Rough figures, taken from calculations and perturbed at random

compound & space group & case & functional & remark & result \\
\hline
Hf1 O4 Zr1 & Pc & nearest-neighbor Sc$_{Hf}$–La$_{Hf}$ pair, alloy in an ordered configuration & approximate HSE06 & the host may rearrange around La_Hf–Sc_Hf(+1); the host may rearrange around La_Hf(+1) & association energy (positive if bound) for La$_{Hf}^{+}$ + Sc$_{Hf}^{0}$ → (La$_{Hf}$–Sc$_{Hf}$)$^{+}$ 0.85 eV \\
monoclinic HfO$_{2}$ & - & nearest-neighbor Mg$_{Hf}$–Al$_{Hf}$ pair & approximate HSE06 & the host may rearrange around Al_Hf–Mg_Hf(0) & association energy (positive if bound) for neutral pair from neutral constituents 1.09 eV \\
diamond cubic Si & Fd-3m & N on Si's site next to Pt on Si's site & approximate HSE06 & - & association energy (positive if bound) for N$_{Si}^{+}$ + Pt$_{Si}^{0}$ → (N$_{Si}$–Pt$_{Si}$)$^{+}$ 1.16 eV \\
baddeleyite (ZrO$_{2}$) & - & nearest-neighbor Y$_{Zr}$–C$_{O}$ pair & approximate HSE06 & - & association energy (positive if bound) for C$_{O}^{3+}$ + Y$_{Zr}^{-}$ → (C$_{O}$–Y$_{Zr}$)$^{2+}$ 1.12 eV \\
alpha-Al2O3 & R-3c & C on O's site next to F on O's site & approximate HSE06 & - & association energy (positive if bound) for C$_{O}^{0}$ + F$_{O}^{+}$ → (C$_{O}$–F$_{O}$)$^{+}$ 0.91 eV \\
bixbyite In$_{2}$O$_{3}$ & Ia$\bar{3}$ & nearest-neighbor Mg$_{In}$–Al$_{In}$ pair & approximate HSE06 & the host may rearrange around Al_In–Mg_In(+2); the host may rearrange around Mg_In(+1) & association energy (positive if bound) for Al$_{In}^{+}$ + Mg$_{In}^{+}$ → (Al$_{In}$–Mg$_{In}$)$^{2+}$ -0.14 eV \\
w-AlN & - & nearest-neighbor V$_{Al}$–Mg$_{Al}$ pair & approximate HSE06 & Mg_Al–v_Al(-4) may not be converged; Mg_Al–v_Al can rearrange into a lower defect; v_Al can rearrange into a lower defect & association energy (positive if bound) for Mg$_{Al}^{-}$ + V$_{Al}^{3-}$ → (Mg$_{Al}$–V$_{Al}$)$^{4-}$ -1.44 eV \\
4H-SiC & P6$_{3}$mc & pair made of vanadium substituting for Si and antisite Si on the C sublattice & approximate HSE06 & - & association energy (positive if bound) for Si$_{C}^{+}$ + vanadium$_{Si}^{+}$ + h⁺ → (Si$_{C}$–vanadium$_{Si}$)$^{3+}$ 1.52 eV \\
alpha-quartz SiO2 & P3221 & C on O's site next to a vacancy of O & approximate HSE06 & C_O–v_O(0) has rearranged away from the named sites & association energy (positive if bound) for Fermi energy at mid-gap 1.11 eV \\
diamond-cubic Ge & - & nearest-neighbor P$_{Ge}$–N$_{Ge}$ pair & approximate HSE06 & - & association energy (positive if bound) for neutral pair from neutral constituents 1.75 eV \\
CuAu-I ordered InGaAs2 & P-4m2 & S on As's site next to a vacancy of In, an ordered alloy & approximate HSE06 & v_In can rearrange into a lower defect & association energy (positive if bound) for S$_{As}^{+}$ + V$_{In}^{2-}$ + e⁻ → (S$_{As}$–V$_{In}$)$^{2-}$ 0.92 eV \\
Hf1 O4 Si1 & I4$_{1}$/amd & nearest-neighbor Ti$_{Hf}$–Al$_{Si}$ pair & approximate HSE06 & - & association energy (positive if bound) for Al$_{Si}^{-}$ + Ti$_{Hf}^{-}$ → (Al$_{Si}$–Ti$_{Hf}$)$^{2-}$ -0.41 eV \\